Estimates, from a fitted model

- Ni3Rb2Se6Zr: ML-estimated volume per atom ~ 24 Å³ per atom
Per our discussion, AsGd3O3 has an ML-estimated work function of 6.36 eV.